Estimates, from a fitted model

For each compound: ML-estimated photoelectric work function [eV]; ML-estimated formation enthalpy per atom [eV/atom]; ML-estimated highest phonon frequency [cm⁻¹]; ML-estimated characteristic Debye temperature [K]; ML-estimated volume per atom [Å³]
ordered Ca₂Ba₀.₂₅Sr₀.₇₅Sb₂ = 3.36 -1.17 196 220 36
La₀.₈Nd₀.₂B₆ = 2.70 -0.52 1178 720 10.3
Ta24BO39 = 4.44 -2.66 869 400 12.1
FeB₁.₈₄C₀.₁₆W₂ = 4.72 -0.33 737 530 10.4
Cs2TeF6 = 4.77 -2.58 535 150 21
V₃C₂ (R3̄m) = 3.90 -0.59 708 760 10.0
Bi₁.₂₄As₀.₇₆Se₃ = 5.28 -0.24 226 180 27
Lu₄O₇ = 4.03 -3.80 647 390 13.7
VSe₀.₁Te₁.₉ = 4.87 -0.42 267 170 24
Gd₂SiI₂ (R3̄m) = 3.82 -1.30 293 170 33
SnPdS = 4.79 -0.58 317 280 19.4
Ta₀.₅W₀.₅ = 4.62 -0.10 184 300 16.8
GaO = 5.05 -1.99 635 370 14.7
PrTeF = 4.84 -2.87 274 260 23
HfFe₄C₄ = 4.25 -0.16 824 520 9.6
AgAlGe (P6̄2m) = 4.30 -0.07 288 300 17.9
MnLa = 2.95 -0.01 167 190 26
Sb₂Te₂O = 4.84 -0.49 391 180 27
BaMnSeF = 3.52 -2.40 275 260 22
PGe₃ = 4.70 -0.05 359 320 21
HoSb₆ = 4.45 -0.34 173 190 29
Rb₂SeI₆ = 5.13 -0.72 187 110 41
H5Ge2SnCBr3 = 4.56 -0.34 2420 150 19.6
La₀.₇₆Sr₀.₂₄B₆ = 2.53 -0.50 1180 770 10.3